{"compound": "Mn4CoCu3P2O16", "space_group": "Aea2", "method": "ML-r2SCAN", "paramagnetic Curie temperature θ_p [K]": -72}
{"compound": "cubic Cu2Ca3Ge3O20", "space_group": "Fm-3m", "method": "ML-r2SCAN shifted to the HSE06 gap", "589 nm refractive index": 2.55}